Estimates for ideal, clean interfaces

Pt(111) [Fm-3m]/LiC(011) [Immm] interface / ML-estimated r²SCAN+rVV10 (remark: this method failed a lab check: work of separation) / work per unit area to separate the interface into two free surfaces 2.19 J m⁻²
Ta(110) on TiAl-ended Ti3AlC(111) (antiperovskite structure) / ML-estimated r²SCAN+rVV10 (remark: this method has passed no lab check, and failed one on pairs that react) / reversible work per unit area to separate the interface into two free surfaces 4.71 J m⁻²